ML-r2SCAN+rVV10 gives bilayer CaI2O4 (remark: this method failed a lab check) a work of separation W_sep of 0.448 J m-2. ML-r2SCAN+rVV10 with HSE06 band edges predicts that a hydrogen-for-sulfur substitution (H_S) in Zn3Te2S (space group Cmc21) (remark: further charges may be stable) has a transition level ε(0/-) measured from the VBM of 1.13 eV. ML-r2SCAN+rVV10 gives a (101)-oriented Bi2SnAu surface (space group P4/nmm) a surface energy per unit area of 0.54 J m-2. ML-DD-RSH-CAM gives antisite sulfur on the tungsten sublattice (S_W) in WS2 (space group R3m) (remark: further charges may be stable) a transition level ε(0/-) measured from the VBM of 0.80 eV. ML-r2SCAN with HSE06 band edges gives NiGe on AlGaN2(0001) (remark: this method failed a lab check) an n-type barrier height of 1.97 eV. ML-HSE06 gives TiCu2Ag2S4 (space group I-42m) an estimated band gap of 2.30 eV. ML-RPBE predicts that the (111) surface of SrCo2Ga2 (space group Fddd) has an E_ads(H) from RPBE of -0.65 eV. ML-HSE06 predicts that amorphous Sb64S6Se30 (remark: a learned potential made the glass) has an estimated E_g excluding tail states of 1.31 eV. ML-HSE06+D3 predicts that ordered K0.5RbNa0.5WS4 (space group P-3m1) has an estimated band gap of 2.73 eV. ML-r2SCAN gives Al3Zn4 (space group R-3) a modulus of rigidity (G) of 25.9 GPa. ML-DD-r2SCANH with spin-orbit coupling predicts that Nb2CdBa3O9 (space group P-3m1) has an estimated band gap of 5.24 eV. ML-r2SCAN gives a (0001)-oriented MgCaGe surface (space group P63/mmc) a surface energy per unit area of 0.81 J m-2. ML-r2SCAN+rVV10 gives AgMn2LiRb2Te4 (space group Fm-3m) a m_h* of 0.77 m_e. ML-r2SCAN+rVV10 predicts that monolayer Bi2Se3 on CoSi2(111) has an unrelaxed work of separation W_sep of 0.40 J m-2. ML-r2SCAN predicts that Sc7Ba3 (space group C2/m) has a bulk modulus of 24.6 GPa. ML-r2SCAN predicts that the (012) surface of La2Pd (space group Pnma) has a surface energy per unit area of 0.86 J m-2. ML-r2SCAN, quasi-harmonic to first order predicts that ordered BeSe0.2S0.8 (space group I-4m2) has an average linear CTE at 300 K (r2SCAN) of 6.6 10⁻⁶/K. ML-r2SCAN+rVV10 predicts that amorphous Nb50Si31Sn19 oxide (remark: a learned potential made the glass) has a ρ of 3.95 g/cm³. ML-r2SCAN with HSE06 band edges predicts that a fluorine-for-sulfur substitution (F_S) in Na2S (space group Fm-3m) (remark: further charges may be stable) has a transition level ε(+/0) measured from the VBM of 2.96 eV. ML-r2SCAN gives the (10-14) surface of Zn2Hf7O16 (space group R-3) (from the bulk band edges) an IP of 6.86 eV. ML-r2SCAN+rVV10 predicts that the W (110)/monolayer InSe contact has an unrelaxed work of separation W_sep of 4.24 J m-2. ML-r2SCAN+rVV10 with HSE06 band edges predicts that the NbC (100)/monolayer SnS2 contact (remark: this method failed a lab check) has an n-type barrier height of 0.14 eV. ML-r2SCAN+rVV10 gives LaSeCl (space group Pnma) a conduction-band effective mass of 0.71 m_e. ML-r2SCAN and r2SCAN+rVV10 gives Mg2S2Cl3 (space group C2) a static dielectric constant κ of 5.49.